ML-r²SCAN predicts that Al4NiAgSr2 (#38) has a Debye-averaged speed of sound of 3.24 km s⁻¹.
ML-r2SCAN+rVV10 and r2SCAN gives GaLiCl4 (#19) an absolute hydrostatic piezoelectric constant dh of 0.00 pC/N.